These calculated values have been blurred a little, so none is exact.

For a pair made of a magnesium atom occupying a zirconium lattice site and a calcium atom occupying a zirconium lattice site in monoclinic zirconia (remark: the host may rearrange around Ca_Zr–Mg_Zr(0); the host may rearrange around Ca_Zr(0)), we find the approximate HSE pairing energy for neutral pair from neutral constituents (isolated defects minus complex) to be about 0.9 eV.
Estimated transition level ε(0/2+) measured from the VBM for a pair made of an interstitial hydrogen atom and an indium atom occupying a zinc lattice site in ZnO (zinc oxide) (approximate HSE): 2.57 eV.
Method: approximate HSE; property: pairing energy for E_F = E_v + E_g/2 (isolated defects minus complex); structure: a pair made of a lanthanum atom occupying a zirconium lattice site and a carbon atom occupying an oxygen lattice site in m-zirconia; value: about 1.4 eV.
This section concerns a pair made of an yttrium atom occupying a zirconium lattice site and a germanium atom occupying a zirconium lattice site in monoclinic zirconia, whose metastable transition level ε(3-/2-) measured from the VBM in approximate HSE is about 3.48 eV.
In the case of α-In2Se3 monolayer (octahedral In down)/PtTe, the unrelaxed work of adhesion from approximate r2SCAN+rVV10 is about 0.45 J/m^2.
In the case of a substitutional Bi impurity (Ge or Si site) at the Ge-on-Si(001) interface (1.69×10¹⁴ per cm²), the partition energy ΔE_part (in Ge relative to in Si) from approximate HSE is about 0.04 eV.
The approximate r2SCAN+rVV10 with HSE06 band edges result for the E_F − E_v at the interface of tetragonal ZnGeP2(101) contacted by hexagonal Cd(10-10) (remark: this method failed a lab check: a barrier's change between two metals on one substrate) is 0.65 eV.
Within approximate HSE, the impurity segregation energy (interface minus bulk In0.5Al0.5P) for In0.5Al0.5P on In0.5Ga0.5P(001) with F incorporated interstitially at the interface (1.55×10¹⁴ per cm²) comes to -0.09 eV.
According to approximate HSE, the pairing energy for neutral pair from neutral constituents (isolated defects minus complex) for a pair made of a zirconium atom occupying a gallium lattice site and a silicon atom occupying a gallium lattice site in beta-gallium oxide (C2/m) equals -0.2 eV.
The migration barrier E_m in the [0 1 0] direction that approximate r²SCAN assigns to migration of the phosphorus interstitial in ordered crystalline IGZO (q=+5) (remark: In r2SCAN a form with the displaced host atom further from the guest, or the host further rearranged, lies up to 0.3 eV below the lowest compact form) is 2.63 eV.
For a vacancy of N next to interstitial H in beta-Si3N4 (P63/m) (remark: the host may rearrange around v_N–H_i(0)), the approximate HSE pairing energy for neutral pair from neutral constituents (isolated defects minus complex) is about 3.92 eV.
The 3D migration energy E_m (upper bound) for oxygen-vacancy-assisted migration of oxygen-site carbon in θ-alumina (q=-2) (remark: At the highest saddle the closed shell isn't the lowest electronic state), according to approximate r²SCAN, is 5.01 eV.
The table lists the approximate r²SCAN 3D migration barrier for migration of the antimony interstitial in MgO (magnesium oxide) (q=-1) as about 0.74 eV.
For the pairing energy for neutral pair from neutral constituents (isolated defects minus complex) of In on Ga's site next to interstitial F in wurtzite GaN (P63mc) (remark: In_Ga–F_i can rearrange into a lower defect; F_i can rearrange into a lower defect), approximate HSE yields about 0.49 eV.
In the case of a ReSi/Si(001) stack, with Au segregated at the interface (remark: this method failed its lab check), the E_F − E_v at the interface from approximate r2SCAN with HSE06 band edges is 0.46 eV.
The transition level ε(0/+) measured from the VBM obtained with approximate HSE for Ca on Ga's site next to interstitial F in wurtzite GaN (P63mc) (remark: Ca_Ga–F_i(+1) can rearrange into a lower defect; Ca_Ga–F_i(0) can rearrange into a lower defect; Ca_Ga–F_i can rearrange into a lower defect) is about -0.05 eV.
When a pair made of a chlorine atom occupying an oxygen lattice site and a carbon atom occupying an oxygen lattice site in monoclinic gallium oxide is treated with approximate HSE, the transition level ε(-/+) measured down from the CBM is about 0.7 eV.
The approximate r2SCAN+rVV10 work of separation W_sep for a film of perovskite LaRhO3(001) on CdSb-type ZnAs(010) is about 2.17 J/m^2.
